# Predictions of a model fitted to DFT for possibly hypothetical materials (not first-principles results)

At the ML-r2SCAN+U level, PbNiF4 [Cmc21] (remark: without LO-TO splitting) shows a highest zone-center phonon of 494 cm⁻¹.